compound  symmetry  case  functional  remark  result
tetragonal Ta$_2$RuPtSn$_2$  I-42d, tetragonal  Ta vacancy  ML-HSE06  further charges may be stable  (1+/0) charge transition level above the VBM 0.39 eV
orthorhombic Ba$_6$Zn$_5$Li  Cmmm, orthorhombic  -  ML-r2SCAN  -  intraband plasma frequency 3.50 eV
monolayer ZrS2 on CoSi2(110)  -  -  ML-r2SCAN+rVV10  -  work of separation without relaxation 0.78 J/m²
K6MgS4  P63mc  -  ML-r2SCAN+rVV10  -  effective mass of electrons 0.39 m0
monoclinic Sr$_4$Ca$_2$Mn$_9$O$_{24}$  C2/c, monoclinic  -  ML-r2SCAN+U  without LO-TO splitting  highest phonon wavenumber at q = 0 (without LO–TO splitting) 753 1/cm
LaLuSiO5  P21/c  Lu and La on each other's sites, charge: 0  ML-r2SCAN  -  antisite pair formation energy (nearby sites) 1.14 eV
(111) cubic Ca$_3$In$_2$Pd$_3$C$_7$ surface  F-43m, cubic  -  ML-r2SCAN  -  work function 3.50 eV
β-AlGa$_{0.75}$In$_{0.25}$O$_3$/β-Al$_{1.25}$In$_{0.25}$Ga$_{0.5}$O$_3$ heterojunction on β-In$_{0.25}$Ga$_{1.75}$O$_3$(−201)  -  -  an ML model of a dielectric-dependent hybrid with spin–orbit coupling  this method failed a lab check  hole barrier from β-AlIn$_{0.25}$Ga$_{0.75}$O$_3$ into β-Al$_{1.25}$In$_{0.25}$Ga$_{0.5}$O$_3$ 0.08 eV
tetragonal Zr$_5$Bi$_4$  I4/m, tetragonal  -  ML-r2SCAN  -  average linear thermal expansivity at T = 300 K 10.7 ppm/°C
hexagonal zirconium  P6/mmm, hexagonal  antimony dissolved at low concentration  ML-r2SCAN  -  enthalpy of solution from the pure element -1.50 eV
orthorhombic lithium indate  Pna2$_1$, orthorhombic  -  ML-HSE06  -  high-frequency dielectric constant ε$_∞$ 3.42
Ti$_{11.6}$La$_{9.5}$Al$_{8.1}$Nb$_6$O$_{64.7}$ glass  -  -  ML-r2SCAN+rVV10  a learned potential made the glass  Young modulus 102 GPa
Al$_{0.375}$Ga$_{0.625}$As$_{0.75}$P$_{0.25}$/ZnTe$_{0.1875}$Se$_{0.8125}$ heterojunction on Ge(001)  -  -  ML-HSE06 with spin–orbit coupling  this method failed a lab check  hole barrier from Al$_{0.375}$Ga$_{0.625}$As$_{0.75}$P$_{0.25}$ into ZnSe$_{0.8125}$Te$_{0.1875}$ 0.35 eV
amorphous Ge72Ta28 oxynitride with 77% N  -  -  ML-r2SCAN+rVV10  a learned potential made the glass  density ρ 6.29 g/cm3
triclinic GaPO$_3$Se  P1, triclinic  -  ML-HSE06  -  predicted E$_g$ 4.42 eV
Al$_{36.4}$In$_{3.6}$O$_{60}$ glass  -  -  ML-r2SCAN  a learned potential made the glass  static dielectric constant 9.2
orthorhombic Pb$_2$HfTi$_3$Se$_9$  Cmmm, orthorhombic  interchange of one Pb atom and one Hf atom, charge: 0  ML-r2SCAN+U  -  antisite pair formation energy (nearby sites) 1.08 eV
orthorhombic Ta$_3$Mn  Immm, orthorhombic  interchange of one Ta atom and one Mn atom, charge: 0  ML-r2SCAN  -  antisite pair formation energy (nearby sites) 0.50 eV
4H-SiC with a Be$_{0.8}$Mg$_{0.2}$O$_{1.11}$C$_{0.12}$ overlayer  -  -  ML-r2SCAN with hybrid band edges  a learned potential made the glass; this method failed a lab check  conduction band offset (Be$_{0.8}$Mg$_{0.2}$O$_{1.11}$C$_{0.12}$ relative to 4H-SiC) 1.62 eV
B2CuO4  P4/ncc  O migration by the vacancy mechanism, charge: -2, path: the easiest  ML-r2SCAN on a learned potential's paths  -  migration energy ΔE$_m$ 1.14 eV
SnS$_2$(0001) [P-3m1] on top of AlSb(100) [F-43m], coincidence cell 2  -  -  ML-r2SCAN+rVV10 with HSE06 band edges  -  hole barrier from SnS$_2$ into AlSb -1.47 eV
rhombohedral ZnTi$_2$N  R3m, rhombohedral  -  ML-r2SCAN+rVV10  -  intraband plasma frequency 3.56 eV
Si$_{22.2}$Mg$_{9.3}$Sr$_{7.4}$O$_{61.1}$ glass  -  -  ML-r2SCAN+rVV10  a learned potential made the glass  Young modulus 75 GPa
AlF$_3$(10−10) covered by Ba(110)  -  -  ML-r2SCAN+rVV10  this method failed a lab check  work of separation 1.07 J/m²